ML-r2SCAN gives the FeGa/a-ZrO<sub>2</sub> interface (remark: a learned potential made the glass) an unrelaxed work of separation of 0.87 J/m².
ML-r²SCAN+rVV10 with HSE06 band edges gives rhombohedral KErS<sub>2</sub>(0001)/trigonal MgO<sub>2</sub>H<sub>2</sub>(0001), fit 2 (remark: 4f levels left out) a valence band offset ΔE<sub>v</sub> (positive if lower in MgO<sub>2</sub>H<sub>2</sub>) of 3.31 eV.